Task: estimate the ML-r2SCAN with HSE06 band edges result for the N_i defect in In3Ga3Fe2N8 [P-43m] (remark: further charges may be stable).
Answer: (0/−) charge transition level above the VBM 1.86 eV

Q: What does ML-r2SCAN+rVV10 with HSE06 band edges give for tetragonal BaTiO3 (110) grown on tetragonal AgGaSe2 (101)?
A: The valence band offset Ev(BaTiO3) − Ev(AgGaSe2) is -2.30 eV.

Task: estimate the ML-HSE06 result for the Va_Al defect in AlAs [P6_3mc] (remark: further charges may be stable).
Answer: (+/0) charge transition level above the VBM 0.51 eV

Task: estimate the ML-r2SCAN result for the (201) surface of AgFeO2 [C2/m].
Answer: ionization potential (IP) 5.03 eV

Task: estimate the ML-r2SCAN with hybrid band edges result for an Er0.6Zr0.4O1.7/Si stack (remark: a learned potential made the glass; this method failed a lab check; 4f levels left out).
Answer: CBO (Er0.6Zr0.4O1.7 relative to Si) 1.56 eV

Q: What does an ML model of a calculation of effective masses (r2SCAN on HSE06's structure, without spin-orbit coupling) give for LiAlGe2N4 [Pc]?
A: The direction-averaged hole mass is 1.64 m_0.

Q: What does ML-r2SCAN give for Sr3Mg2Zr2Mn2Pd3 [R-3]?
A: The ħω_p is 1.93 eV.

Q: What does ML-r2SCAN+rVV10 with HSE06 band edges give for the Fe (110)/single-layer phosphorene junction (remark: this method failed a lab check)?
A: The Schottky barrier to the conduction band is 0.60 eV.

Task: estimate the ML-r2SCAN+rVV10 result for CuAu-type NbIr (110) deposited on cubic Li2Te (111) (remark: this method failed a lab check).
Answer: work of separation 1.23 J m-2

Q: What does ML-r2SCAN give for MgZrCuH3 [P-42m]?
A: The elastic shear modulus is 56 GPa.

Q: What does ML-HSE06 give for Rb4CaCl6 [R-3c]?
A: The high-frequency dielectric constant ε∞ is 2.39.

Task: estimate the ML-r2SCAN result for LuB6 [Pm-3m].
Answer: predicted band gap 0.00 eV

Q: What does ML-r2SCAN+rVV10 on a learned potential's paths give for silver interstitial migration in AgAl3As2S2 [P-4m2] (ion charge: 1, path: the easiest)?
A: The diffusion barrier is 0.12 eV.

Task: estimate the ML-HSE06 result for Ba4ScTiNb3O15 [P3m1].
Answer: predicted band gap 3.94 eV

Q: What does ML-HSE06 give for C18H17FO2S [P-1]?
A: The predicted band gap is 4.06 eV.

Q: What does ML-RPBE give for the (112) surface of Zr4Zn3Al [P4/mmm]?
A: The *CO adsorption energy ΔE from RPBE is -2.27 eV.